These notes report only estimates from a machine-learned model of what the named methods would give, not calculations or measurements. Some random noise has been added.

In surrogate r2SCAN meta-GGA, the separation energy per unit area (after relaxation, impurity kept on the side that minimizes the energy) associated with Ba (110) on TiC (110) with Si at 7.6 atoms per nm² trapped beneath the film (remark: not checked against measurements) is about 1.8 J m-2.
For reference, the surrogate r2SCAN meta-GGA best-site segregation energy for the Pt interstitial at the interface of TiAl on SiGe (110) (remark: an idealized interface) is -2.5 eV.
Property: association energy (neutral pair from neutral constituents, > 0 is attractive); system: the Hf-N pair (Hf_i–N_O) in bixbyite In2O3 (Ia-3); surrogate HSE06 hybrid DFT value: 2.95 eV.
Within the surrogate r²SCAN+rVV10 approximation, the work of adhesion (energy per area to part the interface into relaxed surfaces, leaving the impurity where the energy is lower) for a film of Rh (111) on Li2CO3 (001) with H at 0.38 monolayer coverage at the interface (remark: this method failed a lab check: a work of adhesion's change between two substrates) takes the value 0.5 J m-2.
Surrogate r2SCAN meta-GGA interface segregation energy for an interface between TaC (rock salt) and Ge (110) containing Bi substituting for Ge (remark: an idealized interface): -1.4 eV.
At the surrogate HSE06 hybrid DFT level, the E<sub>bind</sub> for neutral pair from neutral constituents (positive = bound) for the Ca-Hf pair (Ca<sub>Al</sub>–Hf<sub>i</sub>) in zincblende aluminum arsenide (F-43m) is 2.3 eV.
As for a silver–hafnium defect pair (Ag<sub>i</sub>–Hf<sub>Al</sub>) in rhombohedral LaAlO<sub>3</sub> (#167), the association energy (neutral defects, isolated defects minus complex) with surrogate HSE06 hybrid DFT comes out at about 0.5 eV.
This section concerns BaF2 (111) coated with In (101), with Ti impurities at 1.1e15 cm⁻² at the boundary (remark: not checked against measurements), whose work of separation in surrogate r2SCAN meta-GGA is 1.3 J m-2.
Within surrogate r2SCAN meta-GGA, the interfacial work of separation for the TiN (001)/OsO2 (110) interface after the addition of 10.0 H atoms per square nanometre (remark: not checked against measurements) comes to about 0.10 J m-2.
In this work, the E_b (neutral defects, positive means attraction) for a pair made of a substitutional Ba atom and a Cu interstitial defect in diamond cubic Si at the surrogate HSE06 hybrid DFT level is 2.3 eV.
The surrogate r²SCAN+rVV10 number for the work of separation (relaxed separated slabs minus the joined interface, per unit area, with the impurity on its preferred side) of the W (110)/LaPO4 (010) interface after the addition of 4.6 P atoms per square nanometre (remark: this method failed a lab check: a work of adhesion's change between two substrates) is about 0.6 J m-2.
For a system consisting of Ho2Si2O7 on Si (001) with the N_Si substitutional defect at the interface (remark: an idealized interface; a learned potential made the glass), the surrogate r2SCAN meta-GGA dopant segregation energy (positive if the dopant prefers the semiconductor interior to every interface site) is -1.7 eV.
Question: For the Ta (110)/CaF2 (111) interface with 3.1e14 B atoms per square centimetre (remark: not checked against measurements), what is the interfacial work of separation (both surfaces relaxed, impurity retained by the one that binds it more strongly) in surrogate r2SCAN meta-GGA? Answer: 0.6 J m-2.
The predicted segregation energy (final minus initial energy as the dopant leaves the semiconductor interior for the best interface site) for an interstitial O atom at the interface that Si (110) forms with SrGe (remark: an idealized interface), using surrogate r2SCAN meta-GGA, is -1.5 eV.
